At the ML-DFT-r2SCAN level, a film of TcPd on a-ZrO$_{2}$ (remark: a learned potential made the glass; this method failed a lab check) shows an effective work function of 4.48 eV.